Machine-learning estimates, not calculations

Task: estimate the ML-r2SCAN+rVV10 result for Pnnm PtGe2(110) on P4/nmm SrHBr(001) (remark: this method failed a lab check: work of separation).
Answer: work of separation 0.27 J/m²

Task: estimate the ML-r2SCAN+rVV10 result for hexagonal Hf(10-10) on an orthorhombic W2C(010) substrate.
Answer: work of separation 5.64 J/m²